Learned estimates of DFT results for real and hypothetical materials

| crystal | method | remark | electron barrier height [eV] |
|---|---|---|---|
| CuAlO2(11-20) (P6_3/mmc) covered by MoO2(10-1) (P2_1/c), fit 2 | ML-r2SCAN+rVV10 with HSE06 band edges | this method failed a lab check | 2.35 |